Machine-learning estimates, not calculations

wurtzite GaN, single Be interstitial adjacent to substitutional S on the N site by ML-estimated HSE06 -> binding energy with the Fermi level at the conduction band's bottom -0.38 eV
α-quartz SiO2, one Y atom in place of a host Si atom next to a single C atom replacing Si by ML-HSE06 -> binding energy (positive if they attract) (C_Si(+1) + Y_Si(+1) → C_Si–Y_Si(+2)) 0.99 eV
anatase TiO2 (I41/amd), Be on Ti's site next to P on O's site by surrogate HSE06 -> binding energy of the pair in charge state +1 2.31 eV
diamond-cubic Ge (Fd-3m), O substituting for Ge paired with an O_i interstitial by ML-predicted HSE06 -> complex binding energy for total charge +1 1.03 eV
cubic BN, Mn on B's site next to interstitial Li by ML-estimated HSE06 -> binding energy for all-neutral constituents 4.34 eV
cubic Sc2O3, Ge on Sc's site next to Mg on Sc's site by ML-HSE06 -> binding energy for Ge_Sc(+1) + Mg_Sc(-1) → Ge_Sc–Mg_Sc(0) 0.38 eV
hexagonal La2O3 (P-3m1), Hf-on-La substitution directly beside P at a site normally held by O by ML-HSE06 -> binding energy of the +8 complex 0.23 eV
4H-SiC, single Zn atom replacing C and a single As atom replacing Si side by side by ML-HSE06 -> energy gain upon As_Si(+1) + Zn_C(0) → As_Si–Zn_C(+1) 0.86 eV
cubic CdTe, W substituting for Cd as a nearest neighbour of the N-on-Te substitution by ML-estimated HSE06 -> binding energy in the neutral charge state 1.6 eV
Hf0.5Zr0.5O2 in hafnia's polar orthorhombic form, with Hf and Zr in alternate (001) planes, Ti on the Hf sublattice with the Co interstitial as its nearest neighbour by estimated HSE06 -> binding energy (positive if they attract) (Fermi level at the conduction band's bottom) 0.24 eV
alpha-SnO (P4/nmm), Fe on Sn's site next to Y on Sn's site by surrogate HSE06 -> binding energy (positive if they attract) (Fe_Sn(+1) + Y_Sn(+1) → Fe_Sn–Y_Sn(+2)) -0.05 eV
diamond, extra F atom between lattice sites next to one S atom in place of a host C atom by surrogate HSE06 -> binding energy (Fermi level at mid-gap) 2.56 eV
zinc-blende GaSb, extra Li atom between lattice sites directly beside the V_Sb defect by ML-estimated HSE06 -> binding energy of the pair in charge state -1 0.91 eV
molybdenite (MoS2) (P63/mmc), first-neighbour pair formed by the B-on-Mo substitution and the N-on-S substitution by surrogate HSE06 -> binding energy (positive if they attract) (B_Mo(-2) + N_S(-1) → B_Mo–N_S(-3)) -0.79 eV
zinc-blende Si0.5Ge0.5, substitutional vanadium impurity at the germanium site adjacent to a substitutional carbon impurity at the silicon site, alloy with ordered site occupancy by estimated hybrid DFT (HSE06) -> E_b (neutral defects, energy cost of separating the pair) 0.34 eV
monoclinic HfO2 (P21/c), Fe on Hf's site next to Lu on Hf's site by surrogate HSE06 -> fixed-charge binding energy for Fe_Hf(0) + Lu_Hf(-1) → Fe_Hf–Lu_Hf(-1) 0.2 eV
diamond cubic elemental silicon, complex of a vanadium interstitial defect and a substitutional Ge atom by surrogate HSE06 hybrid DFT -> Eb for neutral pair from neutral constituents (energy released on pairing) 0.03 eV
MgO (Fm-3m), As on Mg's site next to interstitial vanadium (V, which isn't a vacancy) by ML-estimated HSE06 -> binding energy (energy cost of separating the pair) for (As_Mg–vanadium_i)²⁺ formed from As_Mg⁺ + vanadium_i⁺ 0.9 eV
baddeleyite (ZrO2), chlorine interstitial beside a F_O substitution by estimated HSE06 -> E_B (neutral) 2.06 eV
β-Si3N4, nearest-neighbour configuration of B occupying one Si site and Ga at a site normally held by Si by ML-predicted HSE06 -> binding energy (positive if they attract) (B_Si(-1) + Ga_Si(-1) → B_Si–Ga_Si(-2)) -0.53 eV
α-Al2O3, substitutional Si on the Al site adjacent to one Ag atom in place of a host Al atom by ML-HSE06 -> binding energy evaluated at the conduction band's bottom -0.64 eV
bixbyite In2O3, nearest-neighbour pair of the S_O substitutional defect and W occupying one In site by ML-HSE06 -> binding energy (positive if they attract) (S_O(+2) + W_In(+3) → S_O–W_In(+5)) -1.6 eV
cuprite Cu2O, empty Cu lattice site and substitutional C on the Cu site side by side by ML-predicted HSE06 -> binding energy with the Fermi level at the valence band's top 0.83 eV
ZB InP, Ga_P-Na_i pair by ML-estimated HSE06 -> binding energy of the pair in charge state 0 0.5 eV
rutile SnO2 (P42/mnm), first-neighbour pair formed by a single W atom replacing Sn and the Fe_i defect by surrogate HSE06 -> binding energy (positive if they attract) (W_Sn(0) + Fe_i(0) → W_Sn–Fe_i(0)) 0.45 eV
ZrSiO4 (I41/amd), B on Zr's site next to W on Si's site by ML-predicted HSE06 -> binding energy (attraction positive) for B_Zr(-1) + W_Si(-2) → B_Zr–W_Si(-3) 0.97 eV
zinc-blende AlAs (F-43m), interstitial H next to interstitial vanadium (V, which isn't a vacancy) by ML-predicted DFT-HSE06 -> pairing energy (neutral pair from neutral constituents, positive = bound) 2.43 eV
hafnon, HfSiO4, Cd on Hf's site next to interstitial F by ML-HSE06 -> binding energy of the -2 complex 0.49 eV
zinc-blende ZnSe (F-43m), Ge_Zn substitution next to In at a Zn site by surrogate HSE06 -> pair binding energy for a Fermi level at the conduction band's bottom 0.19 eV